Neural-network predictions for known or invented materials (not calculations).

At the ML model of the study of a defect (r2SCAN, against HSE06's band edges) level, Nb_i in bismuth orthoniobate (BiNbO4) (space group P-1) (remark: further charges may be stable) shows a ΔH_f of the defect at E_F = E_VBM + E_g/2 in its most favorable growth limit of 2.0 eV. At the ML-r2SCAN+rVV10 with HSE06 band edges level, Li_Mg in Sr2MgBiSb (space group Cmc21) (under the most favorable growth conditions for the defect) (remark: further charges may be stable) shows a defect formation energy at mid-gap of 0.2 eV. According to an ML model of the study of a defect (r2SCAN, against HSE06's band edges, with one trapped carrier's self-interaction removed), Co on Ge's site in SnGeO4 (space group Cmmm) (remark: further charges may be stable) has a ΔH_f of the defect at E_F = E_VBM + E_g/2 in its most favorable growth limit of 1.2 eV. According to ML-r2SCAN with HSE06 band edges, Sc_i in magnesium scandium sulfide thiospinel (under the most favorable growth conditions for the defect) (remark: further charges may be stable) has a defect formation energy at mid-gap of -0.3 eV. At the ML-r2SCAN with HSE06 band edges level, P_Sn in chalcopyrite MgSnP2 (under the most favorable growth conditions for the defect) (remark: further charges may be stable) shows a defect formation energy at mid-gap of 1.3 eV. According to ML-r2SCAN with HSE06 band edges, Zr_W in Ba3W2O9 (space group C2/c) (under the most favorable growth conditions for the defect) (remark: further charges may be stable) has a defect formation energy at mid-gap of 1.0 eV. At the ML-r2SCAN with HSE06 band edges level, Ce_Mg in magnesium wolframate (MgWO4) (space group P2/c) (under the most favorable growth conditions for the defect) (remark: further charges may be stable) shows a defect formation energy at mid-gap of -0.5 eV. According to ML-r2SCAN+rVV10 with HSE06 band edges, Te_P in Li3RaP2 (space group C2/m) (under the most favorable growth conditions for the defect) (remark: further charges may be stable) has a defect formation energy at mid-gap of 1.0 eV.